Throughout this document, values are a machine-learned model's estimates of what the named functional would produce, not calculations or measurements. Some random noise has been added.

The value we adopt for the ML-r2SCAN segregation energy (final minus initial energy as the dopant leaves the semiconductor interior for the best interface site) of S substituting for Si at the amorphous In0.8Nb0.2O1.7/Si(001) interface (remark: an idealized interface; a learned potential made the glass) is -1.3 eV.
Note that the ML-r2SCAN interface segregation energy for a single N atom replacing Si where LaSi2 meets SiGe(110) (remark: an idealized interface) is -3.83 eV.
Turning to an interface between V5Si3 and Ge(001) containing the Cl interstitial (remark: an idealized interface), the ML-r2SCAN interface segregation energy (lowest-energy interface site minus semiconductor bulk site) amounts to about -3.6 eV.
The ML-r2SCAN number for the solute segregation energy (energy with the dopant at its preferred interface site less that with it in the semiconductor) of Ni3Si (Cu3Au type) on Ge(111) with the C-on-Ge substitution at the interface (remark: an idealized interface) is -0.9 eV.
Evaluating the bulk-to-interface transfer energy (dopant energy at the best interface site minus that in the semiconductor) for one F atom in an interstitial position at the interface of Si(110) with an overlayer of SrGe (remark: an idealized interface) with ML-r2SCAN gives -3.7 eV.
For the interface segregation energy (referenced to the dopant inside the semiconductor, negative if the best interface site attracts it) for a single Pt interstitial in the interfacial region of WGe2 (MoSi2 type)/Si(001) (remark: an idealized interface), the ML-r2SCAN value is about -1.92 eV.
The value we adopt for the ML-r2SCAN interface segregation energy (lowest-energy interface site minus semiconductor bulk site) of an interface between amorphous Ho2Si2O7 and Si(001) containing the Li interstitial (remark: an idealized interface; a learned potential made the glass) is -2.8 eV.
The interfacial dopant segregation energy that ML-r2SCAN assigns to the VGe2/Si(111) interface with interstitial S (remark: an idealized interface) is -2.2 eV.
The entry for substitutional As at the YGe (CrB type)/Si(111) interface (remark: an idealized interface) records the ML-r2SCAN minimum segregation energy (interface minus semiconductor interior, at the most favourable site) as about -1.2 eV.
